# ML estimates for real and hypothetical materials (not first-principles results)

Formula  Space group  Theory  Estimated band gap [eV]
Cs2Pb2Te3  C2/c  ML-r2SCAN+rVV10  1.11
ZnMg$_{2}$SbAs  P3m1  ML-r2SCAN+rVV10  0.32
SnAu10  P21/c  ML-r2SCAN  0.00
YAsO3  P21/c  ML-r2SCAN  3.99
OsNi  P213  ML-r2SCAN  0.00
MnCrC$_{2}$O$_{6}$  P$\bar{1}$  ML-r2SCAN+U  2.50
Ir$_{5}$Rh$_{2}$Sn  Immm  ML-r2SCAN  0.00
Pd$_{5}$Cu$_{3}$Ga$_{3}$Mg$_{3}$Sr$_{3}$  Cmcm  ML-r2SCAN  0.00